ML-r²SCAN gives a SrZr gate on a-Al2O3 (remark: a learned potential made the glass) a work of adhesion W_ad for rigid separation of 2.52 J m-2.
ML-r2SCAN with HSE06's shift predicts that Ge0.23P0.26Se0.18S0.33 glass (remark: a learned potential made the glass; this method failed a lab check) has a predicted Tauc-plot optical bandgap of 1.75 eV.
ML-r2SCAN+rVV10 gives the (20-1) surface of K3ThCl7 (space group Cm) (from the bulk band edges) an E_vac − E_VBM of 7.30 eV.
ML-r2SCAN+rVV10 predicts that In0.61Zn0.28Ga0.11O1.36 glass (remark: a learned potential made the glass) has a formation energy per atom of -1.74 eV per atom.
ML-r²SCAN predicts that Nb3Mo5 (space group Imm2) has an average linear thermal expansion coefficient at 300 K of 5.6 10⁻⁶/K.
ML-r²SCAN gives TiCu2Al on c-BN(110) an interfacial energy γ of 3.28 J m-2.
ML-r²SCAN gives TiMnC (space group P-62m, No. 189) a bulk modulus B of 261 GPa.
ML-RPBE gives the (001) facet of Sr4IrSc3 (space group Pmm2, No. 25) a RPBE adsorption energy of N of -1.36 eV.
ML-r²SCAN gives Mg3Mn2Po3O14 (space group Cmce) a bulk modulus B of 121 GPa.
ML-r2SCAN+rVV10 gives K3BaPr4CuSeS8 (space group Pmm2, No. 25) a bulk modulus B of 51.0 GPa.
ML-r²SCAN predicts that YSc2Ni4Si4 (space group Immm, No. 71) has a plasma frequency ω_p of 2.78 eV.
ML-r2SCAN with hybrid band edges predicts that GaN with an a-Er0.6Zr0.4O1.7 overlayer (remark: a learned potential made the glass; this method failed a lab check; 4f levels left out) has a ΔE_c (barrier for electrons) of 1.50 eV.
ML-r2SCAN with HSE06 band edges predicts that Ti5Ge3 on Si(110), with Zn segregated at the interface (remark: this method failed a lab check) has an n-type Schottky barrier height of 0.36 eV.
ML-r²SCAN gives neutral V(Mg) in MgS (space group P6_3mc, No. 186) (magnesium-rich environment) a formation energy E_f of 6.70 eV.
ML-HSEsol predicts that MgCd7Tl16Br32 (space group C2/m) has a predicted E_gap of 3.13 eV.
ML-r2SCAN+rVV10 gives NaSi3As3 (space group Cmc2_1, No. 36) (remark: without LO-TO splitting) a highest-frequency Γ mode without LO–TO splitting of 463 cm⁻¹.
ML-r²SCAN gives Ru4Pd2Be5 (space group Cmmm, No. 65) a heat of formation of -0.30 eV per atom.
ML-r2SCAN+rVV10 gives a film of orthorhombic PdSi(011) on NaCl-type InTe(100) (remark: this method failed a lab check) a separation work of 1.12 J m-2.
ML-r²SCAN predicts that the (102) facet of La5In7Pd4Rh2 (space group I-42d, No. 122) has a specific surface energy of 1.01 J m-2.
ML-r2SCAN with HSE06 band edges gives Lu(i) in bixbyite Lu2O3 (remark: further charges may be stable) an E(1+/0) - E_VBM of 4.99 eV.
ML-r²SCAN gives ZrCoBAs (space group I-42m) a resistivity ρ at 300 K of 39.6 uOhm cm.
ML-r2SCAN with HSE06 band edges predicts that N(O) in Na8TaNb7O24 (space group P2_1/m, No. 11) (at the allowed chemical potentials that minimize its formation energy) (remark: further charges may be stable) has a ΔH_f (E_F = E_VBM + E_g/2) of 2.31 eV.
ML-r2SCAN, quasi-harmonic to first order predicts that Sr6Ti3Ga4Pt3O24 (space group Pnma, No. 62) has an average linear CTE at 300 K (r2SCAN) of 7.3 10⁻⁶/K.
ML-r2SCAN+rVV10 with HSE06 band edges gives Pmc21 AlInN2(110) [wurtzite (10-10)] on F-43m ErAuSn(110) (remark: 4f levels left out) an E_v(AlInN2) - E_v(ErAuSn) of -2.25 eV.
ML-r²SCAN predicts that Lu12AlCu4B15Se32 (space group P-1, No. 2) has a bulk modulus B of 56 GPa.
ML-DD-RSH-CAM predicts that AlVO4 (space group P2/c) has a predicted E_gap of 3.70 eV.
ML-r²SCAN gives the V–Mn antisite pair in BaMn2V2 (space group I4/mmm, No. 139) (charge: 0) a close anti-site pair energy of 0.51 eV.
ML-r2SCAN+rVV10 predicts that Ba2MnSb4Se10 (space group P4_2/mbc, No. 135) (remark: without LO-TO splitting) has a highest-frequency Γ mode without LO–TO splitting of 246 cm⁻¹.
ML-HSE predicts that the (010) facet of MnInF5 (space group C2/c, No. 15) (from the bulk band edges) has an E_vac − E_VBM of 7.57 eV.
ML-r²SCAN predicts that TiNbMoRh (space group P4mm, No. 99) has a predicted E_gap of 0.00 eV.
ML-r2SCAN+rVV10 predicts that amorphous W54Si24Hf22 oxide (remark: a learned potential made the glass) has a mass density of 5.25 g cm⁻³.
an ML model of a dielectric-dependent hybrid + spin-orbit coupling predicts that LaAl0.5Sc0.5O3/KTa0.5Nb0.5O3, (001) orientation, at the in-plane lattice constant of CaGeO3 (remark: this method failed a lab check) has an E_v(LaAl0.5Sc0.5O3) - E_v(KTa0.5Nb0.5O3) of 0.17 eV.